README: all listed values are machine-learned estimates of what the stated method would give and should not be cited as calculations or measurements. Some random noise has been added.

Result for Sb (0001) deposited over C at a dose of 6.7e14 cm^-2 on fluorite-type CoSi2 (110) (remark: this method has passed no lab check, and failed one on pairs that react), estimated r²SCAN+rVV10 level, relaxed adhesion energy (work per area to split the interface, minimized over which surface keeps the impurity): 0.6 J/m^2.
With the estimated HSE06 functional, the pairing energy (positive = bound) for neutral defects for F on Si's site next to interstitial Mn in zinc-blende SiGe (F-43m, an ordered alloy) works out to about 2.08 eV.
Estimated r²SCAN relaxed work of separation (cost per unit area of detaching the film, with the impurity on the more favourable face) for Co (0001) bonded to rock salt-type BaO (001) with 9.2e14 atoms/cm² of Cl in between (remark: not checked against measurements): 0.4 J/m^2.
When the Nb_i defect trapped by the Bi3V cluster in Ge is treated with estimated HSE06, the interstitial detachment energy (cost of moving the added interstitial far from the cluster, all species neutral) is 1.28 eV.
The estimated HSE06 functional places the E_bind (neutral defects, energy cost of separating the pair) for Br on Ge's site next to Ru on Ge's site in diamond-cubic Ge (Fd-3m) at about 1.7 eV.
For a system consisting of Sn (100) in contact with wolframite-type ZnWO4 (010) across an interface containing O at a dose of 1.2e15 cm^-2 (remark: this method failed a lab check: a work of adhesion's change between two substrates), the estimated r²SCAN+rVV10 film-substrate work of separation (including relaxation, with the impurity remaining on the surface where it is more stable) is 0.3 J/m^2.
